compound  space group  method  longitudinal sound speed [km/s]
Mn3PdAl4  Pmmm  ML-DFT (r2SCAN)  5.88